Calculated results with some random noise added

At the approximate HSE06 level, the nearest-neighbour configuration of Mg on the Hf sublattice and Ti on the Hf sublattice in monoclinic HfO2 (remark: Mg_Hf–Ti_Hf(-4) may not be converged) shows a binding energy evaluated at the conduction band's bottom of -0.7 eV.

At the approximate HSE06 level, C on Si's site next to O on C's site in 4H-SiC shows an association energy for C_Si(0) + O_C(0) → C_Si–O_C(0) of 2.26 eV.

At the approximate HSE06 level, the S_O substitutional defect as a nearest neighbour of a vacancy left by a missing O atom in alpha-quartz SiO2 shows a pair binding energy for a Fermi level at mid-gap of 0.04 eV.

According to approximate HSE06, an extra, interstitial H atom beside a Zr_Al substitution in alpha-Al2O3 (R-3c) has a binding energy (positive if they attract) (Zr_Al(+1) + H_i(-1) → Zr_Al–H_i(0)) of 1.85 eV.

At the approximate HSE06 level, a lithium atom occupying a gallium site paired with substitutional manganese on the gallium sublattice in wurtzite GaN shows a complex binding energy, Li_Ga(-2) + Mn_Ga(0) → Li_Ga–Mn_Ga(-2) of 0.68 eV.

According to approximate HSE06, substitutional As on the Si sublattice next to Sn on the Si site in silicon has a binding energy (positive if they attract) (As_Si(+1) + Sn_Si(0) → As_Si–Sn_Si(+1)) of 0.03 eV.